# Values estimated by a neural network for known or invented materials (not calculations)

Within ML-PBEsol + spin-orbit coupling, Ni<sub>3</sub>Sc [R3, no. 146] is found to have a resistivity at 300 K of 37.1 μΩ cm.
Within ML-r²SCAN, Zn<sub>3</sub>Zr<sub>2</sub> [Fdd2, no. 43] is found to have a resistivity at 300 K of 81 μΩ cm.
YFe2Al2C [P4/mmm] was studied in ML-PBEsol, where its resistivity at 300 K equals 41.0 μΩ cm.
Within ML-r²SCAN, V<sub>4</sub>GeN<sub>3</sub> [P6<sub>3</sub>/mmc, no. 194] is found to have a resistivity at 300 K of 54 μΩ cm.